AcSc(BO3)2 (space group R-3) by ML-r2SCAN meta-GGA → estimated Eg 5.2 eV
AlB2F7O3Zn2 (space group C2/c, #15), neutral V_O center, oxygen chemical potential at its upper limit by ML-r2SCAN meta-GGA → formation energy 5.9 eV
Nb4Co5As5 (space group I-4) by ML-HSE06 hybrid DFT → electronic contribution to the dielectric constant 17
1L-α-In2Se3 (tetrahedral In down) supported on NiAl(110) by ML-r²SCAN+rVV10 with HSE06 band edges (remark: this method failed a lab check) → n-type Schottky barrier height 0.6 eV
amorphous Si17Ge19Se64 by ML-HSE06 hybrid DFT (remark: a learned potential made the glass) → estimated bandgap without tail states 2.5 eV
hafnium titanate (space group P-1, #2), Be_i center by an ML model of the study of a defect (r²SCAN, against HSE06's band edges) (remark: further charges may be stable) → defect formation enthalpy at mid-gap EF under the growth conditions most favourable to the defect -1.0 eV
1L-WSi2N4 supported on RuAl(110) by ML-r²SCAN+rVV10 → unrelaxed interfacial cleavage energy 0.4 J m⁻²
H18C19S2N4O6 (space group F-43m, #216), evaluated at temperature T = 300 K by ML-r²SCAN+rVV10 → isotopically pure lattice thermal conductivity 1.3 W/(m·K)